# Neural-network predictions

samarium cobaltite (Pnma), (0 1 3) slab by ML-r²SCAN+U (remark: 4f levels left out) → estimated E_gap at the surface 0.9 eV
Sr2Co(PO4)2 (P21/c), (100) surface by ML-r²SCAN+U → estimated E_gap at the surface 3.6 eV
CsBa2Cr2F11 (I4/mmm), (101) surface by ML-r²SCAN+U → estimated E_gap at the surface 3.4 eV
Fe2N4O13 (Fdd2), (0 1 0) slab by ML-r²SCAN+U → estimated E_gap at the surface 2.3 eV
CaFe2Ge2O8 (P-1), (0 1 1) slab by ML-r2SCAN → estimated E_gap at the surface 2.2 eV
CaP2O6 (C2/c), (100) surface by ML-r2SCAN → estimated E_gap at the surface 5.4 eV
C10H24N2O4 (C2/m), (1 0 0) slab by ML-r²SCAN+U → estimated E_gap at the surface 4.6 eV
barium cobalt tantalate (P-3m1), (01-12) slab by ML-r²SCAN+U → estimated E_gap at the surface 3.0 eV
Cl6Cs3Dy (P2_1/c), (0 1 0) slab by ML-r²SCAN+rVV10 (remark: 4f levels left out) → estimated E_gap at the surface 5.5 eV
Cd3Mg2TeSe4 (Imm2), (100) surface by ML-r²SCAN+rVV10 → estimated E_gap at the surface 1.3 eV
ScSrO3 (P-1), (100) surface by ML-r²SCAN+U → estimated E_gap at the surface 3.0 eV
BeO2Zn (Pmn2_1), (0 1 0) slab by ML-r²SCAN+rVV10 → estimated E_gap at the surface 3.0 eV
As6Mg4N12Se (I-43m), (1 1 0) slab by ML-r2SCAN → estimated E_gap at the surface 0.9 eV
CaNi2O8P2 (P-1), (1 -1 0) slab by ML-r²SCAN+U → estimated E_gap at the surface 3.1 eV
Cs2KFeF6 (Fm-3m), (111) surface by ML-r²SCAN+U → estimated E_gap at the surface 3.7 eV
ordered PbSe0.2S0.8 (C2/m), (3 1 -2) slab by ML-r²SCAN+rVV10 → estimated E_gap at the surface 0.7 eV
F24Li4Na7RbRh4 (P2_1/c), (1 3 -1) slab by ML-r2SCAN → estimated E_gap at the surface 1.2 eV
Li4O5Te (C2/c), (1 1 0) slab by ML-r2SCAN → estimated E_gap at the surface 3.1 eV
HfGeSe4 (Cmc21), (010) surface by ML-r2SCAN → estimated E_gap at the surface 0.8 eV
Ba3Ge2Ga6O16 (P-1), (121) surface by ML-r2SCAN → estimated E_gap at the surface 3.1 eV
CaTa2O6 (P63/mcm), (10-12) surface by ML-r2SCAN → estimated E_gap at the surface 4.0 eV
Hg2S2SeZn (Cmc2_1), (1 1 0) slab by ML-r²SCAN+rVV10 → estimated E_gap at the surface 0.5 eV
BaGeSi3O9 (P-6c2), (11-20) surface by ML-r2SCAN → estimated E_gap at the surface 1.8 eV
Ge2BP (I-42d), (213) surface by ML-r2SCAN → estimated E_gap at the surface 0.0 eV